Neural-network predictions for possibly hypothetical materials (not calculations)

SrTiRh in P4/nmm, tetragonal; ML-r2SCAN; ε2^inter(1 eV): 20.8
Ca6MgIn5 in Cmmm, orthorhombic; ML-r2SCAN; ε2^inter(1 eV): 13.7
Sc4BiTiSe2 in P-3m1, trigonal; ML-r2SCAN; ε2^inter(1 eV): 26.7
Sc2VNbZn2 in P-4m2; ML-r2SCAN; ε2^inter(1 eV): 35.3
Cr2AgPt in I-4m2; ML-r2SCAN; ε2^inter(1 eV): 34.5
MnV2Al in P4/mmm, tetragonal; ML-r2SCAN; ε2^inter(1 eV): 29.8
La2MgNiZn in P4/mmm, tetragonal; ML-r2SCAN; ε2^inter(1 eV): 36.6
TmYGa in P-62m, hexagonal; ML-r2SCAN; ε2^inter(1 eV): 28.7
MgGa4Ge4Ir2Au in P4/nbm, tetragonal; ML-r2SCAN; ε2^inter(1 eV): 35.5
Cr2TiPt in P-6, hexagonal; ML-r2SCAN; ε2^inter(1 eV): 38.0
LaMg2Zn6Sn4Pd3 in P4/mmm, tetragonal; ML-r2SCAN; ε2^inter(1 eV): 37.4
HfNbCN in P42/mmc, tetragonal; ML-r2SCAN; ε2^inter(1 eV): 20.2
Sc3Hf4Zr in Pmm2; ML-r2SCAN; ε2^inter(1 eV): 32.8
Hf3AgMn4 in P4/mmm, tetragonal; ML-r2SCAN; ε2^inter(1 eV): 35.4
YMg2C3 in P-3m1; ML-r2SCAN; ε2^inter(1 eV): 13.5
Ba2NiSi3 in Cmcm, orthorhombic; ML-r2SCAN+rVV10; ε2^inter(1 eV): 17.3
ordered Al2Si1.5Ge1.5Mo2 in R3m, rhombohedral; ML-r2SCAN; ε2^inter(1 eV): 11.5
CaNi4Sn2 in I4/mcm, tetragonal; ML-r2SCAN; ε2^inter(1 eV): 26.6
Ni5ScGe in P4/mmm, tetragonal; ML-r2SCAN; ε2^inter(1 eV): 36.7
Ta4Ni5Cu in P4/mmm; ML-r2SCAN; ε2^inter(1 eV): 40.7
Mn4Fe2B3O18 in P42/mnm, tetragonal; ML-r2SCAN+U; ε2^inter(1 eV): 4.38
La3PSn2 in C2/m, monoclinic; ML-r2SCAN; ε2^inter(1 eV): 18.3
WPt2Zn3 in C2/m, monoclinic; ML-r2SCAN; ε2^inter(1 eV): 37.9
Ca3Cu4Si4 in Pmm2, orthorhombic; ML-r2SCAN; ε2^inter(1 eV): 20.9
Pd2MnSc in Amm2, orthorhombic; ML-r2SCAN; ε2^inter(1 eV): 29.9
CoCu2Si2 in P4/nmm, tetragonal; ML-r2SCAN; ε2^inter(1 eV): 24.2
Sc3Pd2Zn4 in C2/m, monoclinic; ML-r2SCAN; ε2^inter(1 eV): 38.5
Hf2SiAsPd8Pt18 in I4/mmm, tetragonal; ML-r2SCAN; ε2^inter(1 eV): 55.1
U14TiCr8N23 in P21/c, monoclinic; ML-r2SCAN; ε2^inter(1 eV): 25.9
Sr2Mg4Zn11In3Ga in P-4m2; ML-r2SCAN; ε2^inter(1 eV): 52.1
Tc4U2C in Fd-3m, cubic; ML-r2SCAN; ε2^inter(1 eV): 68
V6MoRh5 in P2/m, monoclinic; ML-r2SCAN; ε2^inter(1 eV): 57